# A fitted model's guesses (not simulated directly)

SrScSBiO6 [P-1]; ML-r²SCAN+rVV10; formation energy -2.43 eV/atom
BaTa2S4 [Pbcm]; ML-r²SCAN+rVV10; electron effective mass 0.63 m₀
In2Te5 [Cmc21], Te vacancy; ML-DD-RSH-CAM (remark: further charges may be stable); ε(0/−) − Ev 1.02 eV
Tc in Mo at 600 K; ML-r2SCAN; Gibbs free energy of grain boundary segregation -0.37 eV
amorphous As56S44; ML-r²SCAN with HSE06's shift (remark: a learned potential made the glass; this method failed a lab check); predicted Tauc bandgap Eg 1.63 eV
tetragonal TaNi2(001)/hexagonal WSe2(0001); ML-r²SCAN+rVV10 with HSE06 band edges (remark: this method failed a lab check); Schottky barrier Φn 0.64 eV
SnInTe3(0001) surface [P-31m]; ML-r²SCAN+rVV10; ionisation energy 5.54 eV
Hf2AsC [P63/mmc]; ML-r2SCAN; room-temperature resistivity 25.4 uOhm cm
NaAlMo2O8 [P2/c]; ML-r2SCAN; optical dielectric constant calculated with r2SCAN 3.67
amorphous Sb11Ge5Se84; ML-r²SCAN+rVV10 (remark: a learned potential made the glass); energy of formation -0.01 eV/atom
Sb/diamond(110) interface; ML-r²SCAN with HSE06 band edges (remark: this method failed a lab check); Schottky barrier Φn 4.14 eV
SnAlAsO6 [P42nm]; ML-HSE06; electronic dielectric constant 3.71
Y0.8Sc0.2O1.5/Si interface; ML-r²SCAN with hybrid band edges (remark: a learned potential made the glass; this method failed a lab check); conduction band discontinuity (insulator relative to the semiconductor) 1.67 eV
SrGeBr4 [C2]; ML-r²SCAN+rVV10; electron effective mass 0.71 m₀
Ti8TeSe7O8 [Cccm]; ML-r²SCAN+D4; predicted bandgap energy 0.09 eV
YNiSb4Sn2 [P4/mmm]; ML-r2SCAN; predicted bandgap energy 0.00 eV
BeMgS2(110) surface [I-42d]; ML-r²SCAN+rVV10; surface energy σ 0.77 J m-2
InMnCuSe3 [Cm]; ML-r2SCAN; low-frequency dielectric constant 11.0
Ir [Fm-3m], isolated Pt impurity; ML-r2SCAN; E_sol relative to the pure solute element 0.26 eV
ZnAuLaSb2 [Cmmm]; ML-r2SCAN; rigidity modulus 22.4 GPa
InCdTlBr4 [Cmc21]; ML-r²SCAN+rVV10; electron effective mass 0.72 m₀
TcRu11O47Br [P1]; ML-r2SCAN; predicted bandgap energy 1.81 eV
PuV2Al20 [Fd-3m], neutral V vacancy, V-rich; ML-r2SCAN; ΔEf 2.33 eV
TaRhSr4O8 [Cmmm], lithium atom occupying a strontium lattice site; ML-HSE06 (remark: further charges may be stable); ε(0/−) − Ev 0.47 eV